Approximate values: calculated results with some random noise added.

Evaluating the migration barrier (in all three dimensions) for N migration by the vacancy mechanism in Sc2O3 (Ia-3, bixbyite, on O's site, paired with a vacancy of O, charge +1) with approximate HSE gives about 2.16 eV.
If you need the migration barrier (in all three dimensions) for interstitial Hf diffusion in diamond-cubic C (#227, 1+ charge state, unpaired electrons: 1) (remark: In r2SCAN a form with the displaced host atom further from the guest, or the host further rearranged, lies up to 1.2 eV below the lowest compact form), approximate HSE gives about 2.11 eV.
Evaluating the migration barrier (in all three dimensions) for vacancy-assisted diffusion of substitutional Mg on Co sites in fluorite-type CoSi₂ (#225) with approximate r²SCAN gives 2.99 eV.
Note on interstitial Cr diffusion in zincblende ZnTe (#216, 1+ charge state, unpaired electrons: 5): migration barrier (in all three dimensions) with approximate r²SCAN is 0.50 eV.
